Machine-learning estimates for materials that may not exist (not simulated directly):

When TiSnB2O3N2 in P312 is calculated with ML-r²SCAN, the ε(0) is 16.1.
When Cs₂RbMg₃H₉ in No. 11 is calculated with ML-r²SCAN, the CBM effective mass is 0.63 m_0.
We ran ML-r2SCAN with HSE06's shift on amorphous Nb₀.₆₄Zr₀.₃₆ (remark: a learned potential made the glass; this method failed a lab check) and found that its predicted Tauc gap is 2.69 eV.
When amorphous Ge₀.₁₃As₀.₆₆Sb₀.₂₁ is calculated with ML-r2SCAN+rVV10 (remark: a learned potential made the glass), the formation energy relative to the pure elements is 0.08 eV atom⁻¹.
When amorphous Fe₀.₄₇Co₀.₃₉Zr₀.₁₄ is calculated with ML-r²SCAN (remark: a learned potential made the glass), the density is 7.92 g/cm³.
When RuIrS₄ in No. 14 is calculated with ML-r²SCAN, the unscreened plasma frequency is 2.42 eV.
We ran ML-r²SCAN on the (11-20) surface of Sr8TiZn7Cr4N4 in P-6 and found that its WF is 2.60 eV.
When Y₂CdS₄ in No. 227 is calculated with ML-r2SCAN and r2SCAN+rVV10, the optical permittivity ε_opt is 5.57.